Rough figures, taken from calculations and perturbed at random

When interstitial Al (Al_i) diffusion in diamond-cubic C (charge state +1) is calculated with approximate r2SCAN, the Em (3D) is 0.96 eV.
We ran approximate r2SCAN on interstitial B (B_i) diffusion in bulk 2H-WSe2 (charge state +1) and found that its 2D migration barrier in the (0 0 1) plane is 1.04 eV.
We ran approximate HSE06 on interstitial Ca (Ca_i) diffusion in monoclinic HfO2 (charge state +2) and found that its 2D migration barrier in the (-1 0 2) plane is 2.45 eV.
When interstitial Cl (Cl_i) diffusion in rutile SnO2 (charge state +1) is calculated with approximate r2SCAN, the migration barrier Em in the [0 0 1] direction is 1.08 eV.
We ran approximate HSE06 on Be migration by the interstitial mechanism in ZrSiO4 (I41/amd) (zircon-type, charge +2) and found that its migration barrier Em in the [0 0 1] direction is 0.58 eV.
We ran approximate r2SCAN on interstitial Be (Be_i) diffusion in wurtzite ZnO (charge state +2) and found that its 2D migration barrier in the (0 0 1) plane is 1.09 eV.
We ran approximate r2SCAN on interstitial Pd (Pd_i) diffusion in α-quartz SiO2 (charge state 0) and found that its migration barrier Em in the [0 0 1] direction is 0.24 eV.
We ran approximate HSE06 on La migration by the interstitial mechanism in WS2 (P63/mmc) (bulk 2H, charge +3) (remark: r2SCAN's barrier changed by -0.44 eV from the smaller supercell to the larger, so it may not be converged in the cell's size) and found that its 2D migration barrier in the (0 0 1) plane is 1.45 eV.
When Br migration by the interstitial mechanism in LaAlO3 (R-3c) (rhombohedral, charge +1) is calculated with approximate r2SCAN, the Em (3D) is 1.79 eV.
We ran approximate r2SCAN on interstitial Ga (Ga_i) diffusion in ordered zinc-blende Si0.5Ge0.5 (charge state +1) and found that its Em (3D) is 0.81 eV.
When interstitial Ag (Ag_i) diffusion in β-Si3N4 (charge state 0, unpaired electrons: 1) is calculated with approximate r2SCAN, the migration barrier Em in the [0 0 1] direction is 1.05 eV.
When interstitial Cl (Cl_i) diffusion in anatase TiO2 (charge state -1) is calculated with approximate r2SCAN, the 2D migration barrier in the (0 0 1) plane is 1.07 eV.